Q: What does ML-r2SCAN give for TbTiVN4 in Pnma?
A: The Tr(κL)/3 of the isotopically pure material at room temperature (BTE, r2SCAN functional) is 4.8 W/mK.

Task: estimate the ML-r2SCAN result for Y2MgIn in P4/mmm, no. 123.
Answer: estimated VBM–CBM gap 0.00 eV

Task: estimate the ML-r2SCAN result for Hf2Ti21NbVGe5 in C2, no. 5.
Answer: bulk modulus 124 GPa

Q: What does an ML model of the study of adsorption in HSE06+D4 (starting from r2SCAN's structures) give for a (001)-oriented Ba2PtIn3 surface in Cm, no. 8?
A: The energy of adsorption of hydrogen from D4-corrected HSE06 is -0.43 eV.

Q: What does ML-r2SCAN+rVV10 give for Al0.38Hf0.33Si0.29O0.924N0.591 glass (remark: a learned potential made the glass)?
A: The E is 160 GPa.

Q: What does ML-r2SCAN give for crystalline MoTi on amorphous SiO2 (remark: a learned potential made the glass)?
A: The unrelaxed Wad is 2.87 J/m2.

Task: estimate the ML-r2SCAN result for yttrium in titanium at 750 K.
Answer: intergranular segregation free energy -0.25 eV

Q: What does ML-r2SCAN with hybrid band edges give for an amorphous Tm0.8Nb0.2O1.7/GaSb stack (remark: a learned potential made the glass; this method failed a lab check; 4f levels left out)?
A: The electron barrier height is 1.87 eV.

Q: What does ML-r2SCAN+U give for Sc2CrGa2BF18 in C2/c, no. 15?
A: The shear modulus of elasticity is 37.3 GPa.

Q: What does ML-r2SCAN give for a (110)-oriented ZrCr2Al4 surface in I4/mmm, no. 139?
A: The electron work function is 4.32 eV.

Task: estimate the ML-r2SCAN result for the (011) surface of Ca14MgAl in Amm2.
Answer: electron work function 2.86 eV

Q: What does ML-r2SCAN give for 70Al2O3·30Nb2O5 glass (remark: a learned potential made the glass)?
A: The zero-frequency dielectric constant is 12.7.

Task: estimate the ML-r2SCAN+rVV10 result for As28Sb19Se53 glass (remark: a learned potential made the glass).
Answer: density 4.83 g/cm³

Q: What does ML-r2SCAN give for a (110)-oriented Ba6LaAlZn2 surface in Pm-3m, no. 221?
A: The electron work function is 2.31 eV.

Q: What does ML-HSE06 give for Ag3Rh3Nb2S8 in P1, no. 1?
A: The optical dielectric constant is 8.8.

Q: What does ML-r2SCAN give for SrCaRuH6 in F-43m, no. 216?
A: The shear modulus of elasticity is 38.3 GPa.

Task: estimate the ML-r2SCAN result for an isolated Nb solute atom in strontium in P6_3/mmc, no. 194.
Answer: heat of solution ΔH_sol from the pure element 1.87 eV

Task: estimate the ML-r2SCAN+rVV10 result for 49.2SnO2·28.7GeO2·19.5WO3·2.6Al2O3 glass (remark: a learned potential made the glass).
Answer: energy of formation -1.86 eV atom⁻¹

Q: What does ML-r2SCAN give for Ca3BePa2N6 in C2/m, no. 12?
A: The formation enthalpy is -1.54 eV atom⁻¹.

Task: estimate the ML-r2SCAN+rVV10 with HSE06 band edges result for P4/nmm Bi2OS2(001) on Cmc2_1 BaZnF4(110), fit 2.
Answer: hole barrier from Bi2OS2 into BaZnF4 3.09 eV

Q: What does ML-HSE06 give for Rb3GaSb2 in Ibam, no. 72?
A: The estimated VBM–CBM gap is 1.12 eV.

Q: What does ML-r2SCAN on a learned potential's paths give for Ag vacancy (Va_Ag) diffusion in Ag2CdGeSe4 in Pmn2_1, no. 31 (ion charge: 1, path: the easiest)?
A: The migration energy barrier is 0.57 eV.

Q: What does ML-r2SCAN give for ordered Hf0.75Ti0.25O2 in P2_1, no. 4?
A: The electronic contribution to the dielectric constant from r2SCAN is 5.07.

Task: estimate the ML-HSE06 + SOC result for In0.4375Ga0.5625Sb/Al0.125Ga0.875As0.125Sb0.875 on GaSb(001) (remark: this method failed a lab check).
Answer: hole barrier from In0.4375Ga0.5625Sb into Al0.125Ga0.875As0.125Sb0.875 0.22 eV